A fitted model's guesses for real and hypothetical materials (not first-principles results).

| Crystal | Space group | Method | Spin polarisation at Fermi level [%] |
|---|---|---|---|
| CuPd5 | C2/m | ML-r²SCAN | -48 |